Surrogate-model predictions

Task: estimate the ML-predicted HSE06 result for Ga on B's site next to a vacancy of N in bulk hexagonal BN.
Answer: neutral-state association energy 3.39 eV

Q: What does ML-predicted HSE06 give for the 1NN complex of Cu occupying one C site with one Be atom in place of a host Si atom in 4H-SiC?
A: The binding energy (positive if they attract) (Be_Si(-2) + Cu_C(-1) → Be_Si–Cu_C(-3)) is 0.06 eV.

Task: estimate the surrogate HSE06 result for As on Al's site next to As on O's site in alpha-Al2O3 (space group R-3c) (remark: shallow levels aren't counted).
Answer: transition level above valence band (+2/+1) 2.01 eV

Task: estimate the ML-predicted HSE06 result for the 1NN complex of substitutional Mo on the Ga site with one Zr atom in place of a host Ga atom in β-Ga2O3.
Answer: binding energy (positive if they attract) (Mo_Ga(+2) + Zr_Ga(+1) → Mo_Ga–Zr_Ga(+3)) -0.67 eV

Q: What does ML-predicted HSE06 give for a nitrogen interstitial beside substitutional scandium on the indium sublattice in zinc-blende InP (remark: shallow levels aren't counted)?
A: The 0/-1 thermodynamic level (from VBM) is 0.89 eV.

Q: What does ML-HSE06 give for La on Zn's site next to Mo on Zn's site in wurtzite ZnO (space group P63mc)?
A: The binding energy (positive if they attract) (Fermi level at mid-gap) is -0.78 eV.

Q: What does ML-HSE06 give for the nearest-neighbour configuration of the Cr_i defect and Nb substituting for Sc in cubic Sc2O3 (space group Ia-3) (remark: shallow levels aren't counted)?
A: The transition level below conduction band (0/-1) is 0.45 eV.

Task: estimate the ML-HSE06 result for Fe on Ti's site next to Li on Ti's site in anatase TiO2.
Answer: binding energy associated with Fe_Ti(0) + Li_Ti(0) → Fe_Ti–Li_Ti(0) 0.46 eV

Task: estimate the ML-HSE06 result for substitutional Se on the N site as a nearest neighbour of Re occupying one Al site in wurtzite AlN (remark: shallow levels aren't counted).
Answer: transition level above valence band (-1/-2) 5.58 eV

Task: estimate the ML-r2SCAN result for Mn_Sn + V_Sn complex, q = -4 in rutile SnO2.
Answer: diffusion barrier 2.62 eV

Q: What does ML-predicted HSE06 give for a Mn atom occupying a Hf site paired with an O vacancy in monoclinic HfO2?
A: The energy gain upon Mn_Hf(-2) + v_O(0) → Mn_Hf–v_O(-2) is 0.72 eV.

Q: What does ML-HSE06 give for the Pd_Si-S_Si complex in silicon?
A: The energy lowering upon pairing, Pd_Si(0) + S_Si(+1) → Pd_Si–S_Si(+1) is 1.54 eV.